A machine-learned model estimated all of the following values to approximate the stated functional; they are not calculations or measurements. Some random noise has been added.

Density functional theory with surrogate HSE06 puts the interstitial binding energy (relative to the existing neutral cluster and a distant neutral interstitial, positive if bound) for a monovacancy with three Bi substituted in its first shell in diamond-cubic Ge after capturing one Li atom in an interstitial position at 0.9 eV.
With the surrogate r²SCAN functional, the work of separation (relaxed separated slabs minus the joined interface, per unit area, with the impurity on its preferred side) for the Sn(100)/LaOBr(001) boundary decorated with 1.4e15 atoms/cm² of B (remark: not checked against measurements) works out to 0.1 J m-2.
Within surrogate HSE06, the binding energy of the added interstitial for the complex formed when interstitial Zr joins the vacancy-dopant cluster Ga2V in diamond-cubic Ge (Fd-3m, no. 227) (remark: all defects neutral) comes to about 2.6 eV.
In the surrogate r2SCAN+rVV10 description of the Nb(110)-on-BaF₂(110) interface carrying 6.7e14 O atoms per square centimetre (remark: this method failed a lab check: a work of adhesion's change between two substrates), the relaxed work of separation (impurity left on the energetically preferred surface) is 0.5 J m-2.
Within surrogate r²SCAN, the relaxed work of separation for Tl(0001) in contact with Al-terminated AlB₂(0001) across an interface containing H at an areal density of 4.3 nm^-2 (remark: not checked against measurements) comes to 0.5 J m-2.
The surrogate HSE06 number for the binding energy (positive if they attract) (between neutral defects) of As on N's site next to C on N's site in BN (F-43m) is 1.3 eV.
The predicted binding energy (positive if they attract) (between neutral defects) for the arsenic-lithium pair (As<sub>Ge</sub>–Li<sub>Ge</sub>) in zinc-blende SiGe (atomically ordered alloy), using surrogate HSE06, is 1.2 eV.
Checked the surrogate r2SCAN+rVV10 relaxed adhesion energy (work per area to split the interface, minimized over which surface keeps the impurity) for the interface between Ir(111) and corundum-type In₂O₃(0001) containing C at an areal density of 11.5 nm^-2 (remark: this method failed a lab check: a work of adhesion's change between two substrates) and got 1.7 J m-2.
Method: surrogate HSE06; property: binding energy (positive if they attract) (between neutral defects); structure: Na on Ge's site next to Y on Ge's site in diamond-cubic Ge (Fd-3m); value: about 3.2 eV.
Surrogate r²SCAN | RuAl(110) on CaF₂(110) with 10.8 atoms/nm² of Cl trapped beneath the film (remark: not checked against measurements) | relaxed work of separation (cost per unit area of detaching the film, with the impurity on the more favourable face) | 0.1 J m-2
Surrogate r2SCAN+rVV10 | Os(0001) on β-gallia-type Ga₂O₃(100) with B at a coverage of 0.81 ML where the two meet (remark: this method failed a lab check: a work of adhesion's change between two substrates) | work of separation (relaxed separated slabs minus the joined interface, per unit area, with the impurity on its preferred side) | about 2.01 J m-2
The entry for the Co(0001)/Ta₂O₅(100) boundary decorated with 6.2 Cl atoms per square nanometre (remark: this method failed a lab check: a work of adhesion's change between two substrates) records the surrogate r2SCAN+rVV10 relaxed film-substrate work of separation as about 0.32 J m-2.
The surrogate HSE06 value of the binding energy (positive if they attract) (between neutral defects) for antimony incorporated on the zinc sublattice next to titanium incorporated on the zinc sublattice in wurtzite ZnO is 0.7 eV.
For reference, the surrogate HSE06 binding energy (positive if they attract) (between neutral defects) for a complex of a bismuth atom occupying a hafnium lattice site and a phosphorus atom occupying a hafnium lattice site (BiHf–PHf) in monoclinic hafnium dioxide is 2.4 eV.
